Surrogate-model predictions

ZnTe [F-43m], H migration by the interstitial mechanism, zinc-blende, charge -1 by ML-predicted DFT-r2SCAN → migration barrier 0.86 eV
monoclinic hafnia, diffusion of Hf-site Y via Hf vacancies, 5- charge state by estimated DFT-HSE06 → migration barrier 2.77 eV
3C-silicon carbide, diffusion of C-site Sn via C vacancies, 1+ charge state by surrogate DFT-HSE06 → migration barrier 7.34 eV
aluminum nitride (AlN), P_i diffusion, 5+ charge state by estimated DFT-r2SCAN → migration barrier 3 eV
Ge [Fd-3m], Hf migration by the interstitial mechanism, diamond-cubic, charge +4 by ML-DFT-r2SCAN → migration barrier 1.63 eV
anatase titania, diffusion of Ti-site Fe via Ti vacancies, neutral charge state by ML-predicted DFT-r2SCAN → migration barrier 2.38 eV
zinc-blende ZnS, Ti_i diffusion, 2+ charge state by ML-predicted DFT-r2SCAN → migration barrier 1.21 eV
gallium antimonide (GaSb), Lu_i diffusion, 3+ charge state by ML-DFT-HSE06 → migration barrier 1.5 eV
ZrSiO4 [I41/amd], Pd migration by the interstitial mechanism, zircon-type, charge +3 by estimated DFT-r2SCAN → migration barrier 0.96 eV
ZnO [P63mc], I migration by the vacancy mechanism, wurtzite, on O's site, paired with a vacancy of O, charge +1 by estimated DFT-r2SCAN → migration barrier 2.83 eV
C [Fd-3m], Br migration by the vacancy mechanism, diamond-cubic, on C's site, paired with a vacancy of C, charge 0 by ML-estimated DFT-HSE06 → migration barrier 8.53 eV
Si [Fd-3m], Zr migration by the interstitial mechanism, diamond-cubic, charge 0 by ML-estimated DFT-HSE06 → migration barrier 2.31 eV
gallium(III) nitride (GaN), diffusion of Ga-site P via Ga vacancies, 3- charge state by estimated DFT-r2SCAN → migration barrier 3.02 eV
ordered zinc-blende InGaAs2, Ru_i diffusion, neutral charge state by ML-DFT-r2SCAN → migration barrier 0.59 eV
bixbyite indium(III) oxide, diffusion of In-site W via In vacancies, neutral charge state by ML-predicted DFT-r2SCAN → migration barrier 3.09 eV
orthorhombic yttrium trifluoride, diffusion of F-site Br via F vacancies, 3+ charge state by estimated DFT-HSE06 → migration barrier 1.75 eV